ML-r2SCAN gives IrTa$_3$V$_2$ (P4/mmm, tetragonal) an interband ε$_2$ at 1 eV of 49.1. ML-r2SCAN predicts that InO$_8$P$_2$Sr (C2/m, monoclinic) has a mean atomic volume of 13.7 Å³ per atom. ML-HSE06 + SOC gives Al0.875Ga0.125As/In0.75Al0.25P on GaAs(001) an estimated energy gap of In$_{0.75}$Al$_{0.25}$P of 2.01 eV. ML-r2SCAN gives AgLaOTe (P4bm, tetragonal) a vibrational Helmholtz free energy at 100 K of 22.1 meV atom⁻¹. ML-r²SCAN+rVV10 predicts that (P$_2$O$_5$)$_{0.389}$(HfO$_2$)$_{0.611}$ glass (remark: a learned potential made the glass) has a mean number of nearest neighbours around a cation of 4.91. ML-r2SCAN gives H$_3$Rh$_2$ (R$\bar{3}$c, rhombohedral) an interband ε$_2$ at 3 eV of 9.8. ML-r²SCAN, of the electrons alone, at long wavelengths gives NaLaSe2 (Fd-3m) a birefringence magnitude of 0.026. ML-r²SCAN shifted to the HSE06 gap predicts that B$_6$EuO$_{12}$Sr$_2$ (R$\bar{3}$, rhombohedral) has a refractive index at 589 nm (E ⊥ c) of 1.68. ML-r2SCAN predicts that Mg2In (Cmc21) has a √⟨v_F²⟩ of 10.2 ×10⁵ m/s. ML-r²SCAN+rVV10 gives Pm$\bar{3}$m YMg(100) covered by Pm$\bar{3}$m RuAl(100) a work function difference (RuAl minus YMg) of 1.43 eV. ML-r²SCAN+rVV10 gives DyO$_2$Rb$_2$S$_2$Yb (R3, rhombohedral) (remark: 4f levels left out) an estimated band-gap energy (incl. SOC) of 0.39 eV. ML-r²SCAN shifted to the HSE06 gap gives CoNiO$_6$Y$_2$ (R$\bar{3}$, rhombohedral) an Abbe number of 6.4.